Machine-learning estimates, not calculations

## P4/nmm SmSF(001) on P212121 As2O5(100)
ML-estimated r2SCAN+rVV10 results
work of separation: 0.97 J/m2

## trigonal Hf2N2S(0001)/hexagonal ZnO(0001)A
ML-estimated r2SCAN+rVV10 results
work of separation: 2.89 J/m2

## FeB-type TiB(101)/tetragonal CoPt(101)
ML-estimated r2SCAN+rVV10 results
work of separation: 4.64 J/m2

## face-centered cubic Pb(111)/rhombohedral RbNdO2(0001)
ML-estimated r2SCAN+rVV10 results
remark: this method failed a lab check: work of separation
work of separation: 0.39 J/m2

## rock-salt NbN(100)/half-Heusler ZrCoBi(100)
ML-estimated r2SCAN+rVV10 results
remark: this method failed a lab check: work of separation
work of separation: 2.13 J/m2

## P213 OsSi(100) on P213 RuGe(100)
ML-estimated r2SCAN+rVV10 results
work of separation: 4.85 J/m2

## P6/mmm VB2(10-12) on Pnma PtSi(101)
ML-estimated r2SCAN+rVV10 results
work of separation: 3.19 J/m2

## rhombohedral B13C2(01-12)/CrVO4-type InVO4(011)
ML-estimated r2SCAN+rVV10 results
remark: this method failed a lab check: work of separation
work of separation: 2.74 J/m2